Estimated by a model fitted to DFT

Compound	Method	Remark	Result
magnesium silicide (111) on top of SrIn₂P₂(0001)	estimated r2SCAN+rVV10	-	work of separation (WoS) 1.08 J/m2
lanthanum(001)/Mo-terminated trimolybdenum silicide (001) stack	estimated r2SCAN+rVV10	this method has passed no lab check, and failed one on pairs that react	interfacial cleavage energy 2.97 J/m2
Gd₂BiO₂(103) on top of AuZn(110)	estimated r2SCAN+rVV10	-	work of separation (WoS) 1.17 J/m2
Al(001) on WSi2(110) (molybdenum disilicide structure)	estimated r2SCAN+rVV10	this method has passed no lab check, and failed one on pairs that react	interfacial cleavage energy 2.71 J/m2
potassium(110) on top of hafnium disilicide (010)	estimated r2SCAN+rVV10	-	work of separation (WoS) 1.04 J/m2
rhodium(III) oxide (100) on top of holmium oxide (100)	estimated r2SCAN+rVV10	-	work of separation (WoS) 1.64 J/m2
ZrIr₃(100) on top of calcium selenide (100)	estimated r2SCAN+rVV10	this method failed a lab check: work of separation	work of separation (WoS) 1.69 J/m2
magnesium(101̄0) on top of gadolinium orthogallate (110)	estimated r2SCAN+rVV10	this method failed a lab check: work of separation	work of separation (WoS) 1.55 J/m2
actinium(100) on top of manganese antimonide (101̄0)	estimated r2SCAN+rVV10	-	work of separation (WoS) 1.99 J/m2
yttrium oxyfluoride (0001) on top of copper selenophosphate (010)	estimated r2SCAN+rVV10	-	work of separation (WoS) 0.33 J/m2
scandium(III) telluride (001) on top of calcium magnesium nitride (101̄1)	estimated r2SCAN+rVV10	-	work of separation (WoS) 0.94 J/m2
bismuth(0001) on top of palladium(II) selenide (100)	estimated r2SCAN+rVV10	this method failed a lab check: work of separation	work of separation (WoS) 0.79 J/m2
tungsten ditelluride (001) on top of LaCu₂(101̄1)	estimated r2SCAN+rVV10	-	work of separation (WoS) 1.12 J/m2
P63/mmc ZrNi3(10-11) on Fddd SrN6(113)	estimated r2SCAN+rVV10	this method failed a lab check: work of separation	work of separation (WoS) 1.2 J/m2
chromium monoboride (111) on top of sodium(100)	estimated r2SCAN+rVV10	-	work of separation (WoS) 1.34 J/m2
SrNbO₃(100) on top of CaAg(001)	estimated r2SCAN+rVV10	-	work of separation (WoS) 1.5 J/m2
P63/mmc Ru(10-11) on I41/amd Sn(101)	estimated r2SCAN+rVV10	-	work of separation (WoS) 3.47 J/m2
LaRu₂(110) on top of titanium nitride (100)	estimated r2SCAN+rVV10	-	work of separation (WoS) 2.75 J/m2
I4/mmm TaNi2(110) on P-6m2 MoC(10-11)	estimated r2SCAN+rVV10	-	work of separation (WoS) 4.66 J/m2
dinickel germanide (100) on top of FeCo(110)	estimated r2SCAN+rVV10	-	work of separation (WoS) 3.5 J/m2
cubic cadmium sulfide (100) on top of cubic cadmium selenide (110)	estimated r2SCAN+rVV10	-	work of separation (WoS) 0.57 J/m2
Ta₂Ni(110) on top of t-ZrO₂(100)	estimated r2SCAN+rVV10	this method failed a lab check: work of separation	work of separation (WoS) 2.6 J/m2
Co₂AlSi₂(011̄1) on top of lead chlorofluoride (001)	estimated r2SCAN+rVV10	this method failed a lab check: work of separation	work of separation (WoS) 0.43 J/m2
ZrIr₃(111) on top of PtAl(110)	estimated r2SCAN+rVV10	-	work of separation (WoS) 3.82 J/m2